# A fitted model's guesses for possibly hypothetical materials

We ran ML-r²SCAN with HSE06's shift on amorphous Hf83Zr10Sc7 oxynitride with 50% N (remark: a learned potential made the glass; this method failed a lab check) and found that its optical constant n at 633 nm is 2.498.

When Ba2Cu4In3Bi in P-4m2 is calculated with ML-DFT (r2SCAN), the reflectivity for light of wavelength 633 nm is 63.3 %.

We ran ML-DFT (r2SCAN) on Eu3Ir2 in C2/m and found that its Re(ε) at 633 nm is 3.1.

When a neutral O vacancy in Cs2Ta2MoSO12 in C2 is calculated with ML-hybrid DFT (HSE06), the vacancy-induced change in total magnetic moment is 0.068 μ_B.

We ran ML-DFT (r2SCAN) on orthorhombic calcium magnesium tungsten nitride Ca3Mg3W2N8 in Pmn2_1 (at 300 K) and found that its percentage contribution of tunneling to thermal conductivity is 3.2.

We ran ML-DFT (r2SCAN) on HfTi2Sn2RuRh in P4/mmm and found that its T_vis of a 10 nm film is 19.4 %.

We ran ML-DFT (r2SCAN) on monoclinic lithium rhodium neptunium selenide Li3Rh2NpSe6 in C2/m and found that its valence-band Fröhlich constant is 1.51.

We ran ML-hybrid DFT (HSE06) on hexagonal zinc indium gallium oxide Zn4InGaO7 in P6_3/mmc and found that its estimated Eg^dir is 2.81 eV.

We ran ML-DFT (r2SCAN) on tetragonal GdSeTe in I4/mmm and found that its reflectivity at the dip is 21.9 %.

We ran ML-r²SCAN+rVV10 on C11H12Br3N2O2PS in P-1 and found that its energy separation to the next conduction band is 0.06 eV.

When the junction between Si0.46875Sn0.53125 and Si0.5Ge0.5, pseudomorphic on Sn0.5Ge0.5(001) is calculated with ML-HSE06 + spin-orbit coupling, the estimated band gap Eg of Si0.5Ge0.5 is 0.197 eV.

We ran ML-DFT (r2SCAN) on cubic intermetallic Zn3Cd2Ni in Fm-3m and found that its reflectivity for light of wavelength 633 nm is 70.8 %.